{"formula": "tetragonal CoAg9Ru3S25", "sg": "P4mm", "xc": "ML-DFT-r2SCAN", "daylight through a 10 nm film [%]": 51.6}
{"formula": "orthorhombic Ti7Mn3NbSi2B7", "sg": "Cmcm", "xc": "ML-DFT-r2SCAN", "daylight through a 10 nm film [%]": 20.9}
{"formula": "hexagonal MnNi6Si6", "sg": "P6/mmm", "xc": "ML-DFT-r2SCAN", "daylight through a 10 nm film [%]": 26.6}
{"formula": "Ba2PdSi", "sg": "Amm2", "xc": "ML-DFT-r2SCAN", "daylight through a 10 nm film [%]": 36.2}